Estimated by a model fitted to DFT

surrogate r2SCAN+rVV10 predicts that the orthorhombic NiSb$_2$ (010)/monoclinic Cu$_2$SnS$_3$ (010) interface (remark: this method failed a lab check: work of separation) has an interface separation energy of 1.21 J/m².
surrogate r2SCAN+rVV10 predicts that the hexagonal Dy (0001)/cubic V$_3$Sn (111) interface has an interface separation energy of 3.28 J/m².
surrogate r2SCAN+rVV10 predicts that Fm-3m Rh2P(111) on R-3m Bi(01-12) has an interface separation energy of 1.76 J/m².
surrogate r2SCAN+rVV10 predicts that the cubic MgAg (110)/orthorhombic InGaN$_2$ (100) [wurtzite (11-20)] interface (remark: this method failed a lab check: work of separation) has an interface separation energy of 2.09 J/m².
surrogate r2SCAN+rVV10 predicts that BaO-ended BaTiO$_3$ (001) covered by Sr (001) (remark: this method failed a lab check: a work of adhesion's change between two substrates) has a work of interfacial separation per unit area of 0.42 J/m².
surrogate r2SCAN+rVV10 predicts that the cubic Cu (100)/TiO$_2$ (112) [I4$_1$/amd] interface (remark: this method failed a lab check: work of separation) has an interface separation energy of 0.84 J/m².
surrogate r2SCAN+rVV10 gives the rhombohedral SrCN$_2$ (01-12)/tetragonal MgGeP$_2$ (001) interface an interface separation energy of 0.73 J/m².
surrogate r2SCAN+rVV10 gives Pm-3n Nb3Au(111) on R-3m HgIn(10-14) an interface separation energy of 2.65 J/m².